Estimated by a model fitted to DFT

We ran surrogate HSE on interstitial Be next to interstitial Ni in zinc-blende ZnS (space group F-43m) (remark: shallow levels aren't counted) and found that its (+2/+3) defect level above the top of the valence band is 0.33 eV.
We ran estimated HSE on a Mg atom occupying a Hf lattice site paired with a Lu atom occupying a Hf lattice site (Mg_Hf–Lu_Hf) in HfO2 (space group #29) (remark: shallow levels aren't counted) and found that its (-3/-1) defect level above the top of the valence band is 1.57 eV.
We ran estimated HSE on a Si atom occupying an Y lattice site paired with an In atom occupying an Y lattice site (Si_Y–In_Y) in cubic Y2O3 and found that its binding energy (positive = bound) for Fermi level at the conduction band minimum is 0.07 eV.
We ran ML-estimated HSE on Nb on Ge's site next to interstitial Cr in zinc-blende SiGe (space group F-43m) (an ordered alloy) and found that its binding energy (positive = bound) for (Nb_Ge–Cr_i)^{×} from Nb_Ge^{×} + Cr_i^{×} is 0.91 eV.
When W on Al's site next to interstitial N in wurtzite AlN (space group P63mc) is calculated with ML-HSE, the binding energy (positive = bound) for Fermi level in the middle of the gap is 2.56 eV.
When Ta diffusing interstitially in ZrO2 (space group #14) (monoclinic, triply positive) is calculated with ML-r²SCAN, the migration barrier is 2.44 eV.
We ran surrogate HSE on Cu in an interstitial position paired with a Ge atom occupying a Si lattice site (Cu_i–Ge_Si) in α-quartz SiO2 (space group #154) (remark: shallow levels aren't counted) and found that its (+1/+2) defect level above the top of the valence band is 1.32 eV.
When a Zn atom occupying a Si lattice site paired with a Bi atom occupying a Si lattice site (Zn_Si–Bi_Si) in 4H-SiC is calculated with ML-HSE (remark: shallow levels aren't counted), the (0/+1) defect level above the top of the valence band is 0.03 eV.
When a N atom occupying an O lattice site paired with a Mo atom occupying a Ga lattice site (N_O–Mo_Ga) in beta-Ga2O3 is calculated with ML-estimated HSE (remark: shallow levels aren't counted), the (0/+1) defect level above the top of the valence band is 2.61 eV.
We ran surrogate HSE on vanadium in an interstitial position paired with Mn in an interstitial position in c-Si and found that its binding energy (positive = bound) for (Mn_i–vanadium_i)^{••} from Mn_i^{•} + vanadium_i^{•} is 0.64 eV.
We ran ML-estimated HSE on Co migration by the vacancy mechanism in C (space group Fd-3m) (diamond-cubic, on C's site, paired with a vacancy of C, charge 0) and found that its migration barrier is 7.2 eV.
We ran ML-HSE on a Sr atom occupying a B lattice site paired with an O atom occupying a N lattice site (Sr_B–O_N) in h-BN (remark: shallow levels aren't counted) and found that its (-1/0) defect level above the top of the valence band is 4.44 eV.